Estimates, from a fitted model

For each compound: ML-estimated enthalpy of formation ΔH_f [eV atom⁻¹]; ML-estimated polycrystalline shear modulus [GPa]; ML-estimated Debye temperature [K]; ML-estimated melting point T_m [K]; ML-estimated incompressibility [GPa]
Gd4Bi6O15: -2.30, 39.6, 280, 1593, 77
InGe2: 0.05, 19.2, 204, 569, 59
Y5Si24: -0.22, 52, 493, 1245, 91
La3 Si2: -0.74, 29.9, 237, 1658, 56
Bi1 Cd6 Li1 S5 Se3: -0.71, 17.1, 203, 1210, 47.1
F11 Li4 Nb1 Tb1: -3.50, 30.8, 406, 1008, 61
Ba3Mg13Si9Ge2: -0.35, 45.0, 432, 1393, 53
CrCo3: 0.04, 120, 558, 1611, 200
Ce7 Cs2: 0.04, 6.7, 97.5, 783, 9.5
Ni1 Si1 Ti2 [Pm-3m]: -0.64, 66, 458, 1748, 147
Cr0.96Fe1.04O3 [R-3c]: -2.04, 95, 624, 1922, 205
Cu2 Rb1 Se2: -0.62, 14.8, 192, 1062, 36.6
Cl7 Eu1 Se1: -1.27, 6.8, 151, 508, 13.2
Cr1 Gd2 O6: -2.96, 44.1, 361, 1750, 121
Na2PdF6: -2.23, 17.2, 304, 786, 32.6
Ga3 S4: -1.04, 23.6, 300, 1332, 43.9
Ge2 Lu3 O9 Rb1: -3.02, 52, 373, 2029, 107
Co1 Ti3: -0.23, 38.5, 364, 1449, 129
Ca1 F1 Fe1 O4 Si1: -2.93, 59, 573, 1520, 118
O7 Ti1 V2: -2.61, 37.1, 435, 1414, 58
Co1 Er2 Sn3: -0.63, 44.0, 257, 1456, 84
Sr3Bi: -0.67, 14.9, 165, 1414, 24.0
Al3 Cl5: -1.46, 6.2, 191, 441, 10.8
Co2 Ge1 Hf1: -0.59, 83, 360, 1854, 185